Estimated by a model fitted to DFT

Formula  Method  Remark  Work of separation [J/m²]
Ba (110) on a corundum-type Ga2O3 (11−20) substrate  ML-estimated r2SCAN+rVV10  this method failed a lab check: a work of adhesion's change between two substrates  2.05
P-6m2 ZrTe (11-20)/P4/mmm NbRu (111)  ML-estimated r2SCAN+rVV10  -  3.17
P6_3/m Ti3Se4 (10-10)/Pm-3m KZnF3 (110)  ML-estimated r2SCAN+rVV10  this method failed a lab check: work of separation  1.07
P4/mmm NbRu (101)/Fm-3m YH2 (110)  ML-estimated r2SCAN+rVV10  -  2.32
Pm-3m HoRh (110)/Cmc2_1 BaZnF4 (010)  ML-estimated r2SCAN+rVV10  this method failed a lab check: work of separation  1.06
P6_3/mmc BaAgP (10-12)/C2/m SrBi2O4 (100)  ML-estimated r2SCAN+rVV10  -  0.57
P6/mmm YCo5 (11-21)/Fd-3m PrMg2 (110)  ML-estimated r2SCAN+rVV10  -  3.05
Fm-3m AgCl(110) on P4/nmm WO3(001)  ML-estimated r2SCAN+rVV10  -  0.42
Pm-3m NbO(100) on P6/mmm MgB2(10-11)  ML-estimated r2SCAN+rVV10  -  3.38
P4/mmm MnAl (001)/P4_2/mnm Ti2N (111)  ML-estimated r2SCAN+rVV10  -  3.87
Fm-3m VH2 (110)/P6_3/mmc BaAgSb (10-10)  ML-estimated r2SCAN+rVV10  this method failed a lab check: work of separation  0.93
Pnma NiGe (001)/C2 Ni5Ge3 (110)  ML-estimated r2SCAN+rVV10  -  3.15
Fm-3m Li2Te (110)/I-42d ZnGeAs2 (110)  ML-estimated r2SCAN+rVV10  -  0.56
P-43m Cu3TaTe4(110) on Pmc21 ScAlN2(010) [wurtzite (10-10)]  ML-estimated r2SCAN+rVV10  -  1.16
P4/mbm V3B2(201) on I41md NbP(101)  ML-estimated r2SCAN+rVV10  -  4.34
Rh(001) on MoO2(−101) (tugarinovite structure)  ML-estimated r2SCAN+rVV10  this method has passed no lab check, and failed one on pairs that react  2.24